Machine-learning estimates for materials that may not exist (not calculations)

compound	space group	case	method	remark	result
RaSn₃Se₄	R3̄m	(011̄8) face	ML-r2SCAN	-	ionization energy 3.96 eV
TiO₂ (110) (P4₂/mnm) on top of cubic SiC₂N₄ (100), lattice match 2	-	-	ML-r2SCAN+rVV10	this method failed a lab check	work of separation (WoS) 1.21 J m-2
amorphous As18Sb37Te29S16	-	-	ML-r2SCAN+D3	a learned potential made the glass	form. energy -0.01 eV atom⁻¹
Sr₂ErRuO₆	P2₁	(210) face	ML-r2SCAN	-	surface energy σ 1.36 J m-2
W3Sn on amorphous Al2O3	-	-	ML-r2SCAN	a learned potential made the glass	work per unit area to separate the interface without relaxation 0.58 J m-2
NaHgAs	Pnma	Na and As on each other's sites, charge: 0	ML-r2SCAN	-	close anti-site pair energy 1.70 eV
In₂TeS₅	P1	-	ML-r2SCAN+rVV10	-	effective mass (holes) 2.44 m₀
AlP₀.₄₃₇₅As₀.₅₆₂₅/In₀.₀₆₂₅Al₀.₉₃₇₅As₀.₁₈₇₅P₀.₈₁₂₅ interface, (001) orientation, at the in-plane lattice constant of GaAs	-	-	ML-HSE06 + spin-orbit coupling	this method failed a lab check	conduction band lineup (In₀.₀₆₂₅Al₀.₉₃₇₅As₀.₁₈₇₅P₀.₈₁₂₅ measured from AlAs₀.₅₆₂₅P₀.₄₃₇₅) -0.11 eV